Learned estimates of DFT results for real and hypothetical materials (not calculations):

When the (001) surface of BaSO4 (space group Pnma) (from the bulk band edges) is calculated with ML-DFT-HSE06, the electron affinity (EA) is -0.2 eV.
When the (001) facet of orthorhombic SrRh2O4 (space group Pmmn) (from the bulk band edges) is calculated with ML-DFT-HSE06, the electron affinity (EA) is 1.6 eV.
When the (100) facet of monoclinic Ca2Sn3O8 (space group C2/m) (from the bulk band edges) is calculated with ML-DFT-r2SCAN, the electron affinity (EA) is 1.2 eV.
When the (101) facet of tetragonal yttrium niobate (space group I4_1/a) (from the bulk band edges) is calculated with ML-DFT-HSE06, the electron affinity (EA) is 1.0 eV.
We ran ML-DFT-HSE06 on the (110) facet of orthorhombic Ta2SbO7F (space group Cmmm) (from the bulk band edges) and found that its electron affinity (EA) is 5.4 eV.
We ran ML-DFT-HSE06 on the (010) facet of monoclinic Ge3O3N2 (space group Cm) (from the bulk band edges) and found that its electron affinity (EA) is 4.0 eV.
When the (101) facet of orthorhombic SrGe2Al2O8 (space group Pnma) (from the bulk band edges) is calculated with ML-DFT-r2SCAN, the electron affinity (EA) is 2.6 eV.
We ran ML-DFT-HSE06 on the (010) facet of monoclinic Mn4Ta2O9 (space group Cc) (from the bulk band edges) and found that its electron affinity (EA) is 2.2 eV.
We ran ML-DFT-HSE06 on the (12-1) surface of YAl(PO4)2 (space group Pm) (from the bulk band edges) and found that its electron affinity (EA) is 1.9 eV.
When the (102) facet of monoclinic Ca2MnWO6 (space group P2_1/c) (from the bulk band edges) is calculated with ML-DFT-HSE06, the electron affinity (EA) is 3.0 eV.
When the (103) facet of tetragonal CsMg2La2F11 (space group I4/mmm) (from the bulk band edges) is calculated with ML-DFT-HSE06, the electron affinity (EA) is 0.9 eV.
When the (101) facet of orthorhombic iron diphosphide (space group Pmna) (from the bulk band edges) is calculated with ML-DFT-HSE06, the electron affinity (EA) is 4.3 eV.
When the (210) surface of La2TiO5 (space group Pnma) (from the bulk band edges) is calculated with ML-DFT-r2SCAN, the electron affinity (EA) is 2.0 eV.
We ran ML-DFT-r2SCAN on the (10-10) surface of Rb2(OH)Br (space group P63/mmc) (from the bulk band edges) and found that its electron affinity (EA) is 1.0 eV.
When the (011) facet of monoclinic thulium phosphate (space group P2_1/c) (from the bulk band edges) is calculated with ML-DFT-HSE06 (remark: 4f levels left out), the electron affinity (EA) is 0.9 eV.
We ran ML-DFT-HSE06 on the (112) facet of tetragonal magnesium chromate (space group I4_1/amd) (from the bulk band edges) and found that its electron affinity (EA) is 5.5 eV.
When the (122) facet of orthorhombic ordered Cd0.5Zn0.5Se (space group Pmn2_1) (from the bulk band edges) is calculated with ML-r²SCAN+rVV10, the electron affinity (EA) is 4.5 eV.
We ran ML-DFT-r2SCAN on the (100) facet of orthorhombic Sr2Ga2O5 (space group Pbam) (from the bulk band edges) and found that its electron affinity (EA) is 2.6 eV.
We ran ML-DFT-HSE06 on the (001) surface of Y2S3 (space group Fddd) (from the bulk band edges) and found that its electron affinity (EA) is 3.2 eV.
When the (100) facet of orthorhombic magnesium silicon nitride (space group Pna2_1) (from the bulk band edges) is calculated with ML-DFT-r2SCAN, the electron affinity (EA) is 1.0 eV.
We ran ML-DFT-r2SCAN on the (121) facet of orthorhombic TmInO3 (space group Imma) (from the bulk band edges) (remark: 4f levels left out) and found that its electron affinity (EA) is 3.6 eV.
When the (10-10) surface of Ra3In4O9 (space group R32) (from the bulk band edges) is calculated with ML-DFT-HSE06, the electron affinity (EA) is 2.3 eV.
When the (331) facet of cubic barium aluminum niobate (space group Fm-3m) (from the bulk band edges) is calculated with ML-DFT-HSE06, the electron affinity (EA) is 2.1 eV.
When the (102) facet of orthorhombic CrAsS (space group Pnma) (from the bulk band edges) is calculated with ML-DFT-HSE06, the electron affinity (EA) is 4.3 eV.
We ran ML-DFT-r2SCAN on the (101) facet of tetragonal silicon diselenide (space group I-42d) (from the bulk band edges) and found that its electron affinity (EA) is 4.1 eV.
When the (02-21) facet of rhombohedral SmCu(CN2)2 (space group R-3m) (from the bulk band edges) is calculated with ML-DFT-HSE06 (remark: 4f levels left out), the electron affinity (EA) is 2.3 eV.
When the (110) surface of DyCu2O4 (space group C2/c) (from the bulk band edges) is calculated with ML-DFT-r2SCAN (remark: 4f levels left out), the electron affinity (EA) is 5.1 eV.
We ran ML-DFT-HSE06 on the (110) facet of orthorhombic CaB3O5(OH) (space group Pna2_1) (from the bulk band edges) and found that its electron affinity (EA) is 0.9 eV.
We ran ML-DFT-HSE06 on the (11-20) facet of rhombohedral ordered Zn0.5Hg0.5Se0.5S0.5 (space group R3m) (from the bulk band edges) and found that its electron affinity (EA) is 4.9 eV.
We ran ML-DFT-r2SCAN on the (1-10) facet of triclinic Zr2CrInAg2Se8 (space group P1) (from the bulk band edges) and found that its electron affinity (EA) is 4.9 eV.
When the (10-13) facet of hexagonal magnesium metagermanate (space group P6_3/mmc) (from the bulk band edges) is calculated with ML-DFT-HSE06, the electron affinity (EA) is 3.4 eV.
When the (001) facet of triclinic Mn3Nb4(N2H4)2(OH)2S8 (space group P-1) (from the bulk band edges) is calculated with ML-DFT-HSE06, the electron affinity (EA) is 4.1 eV.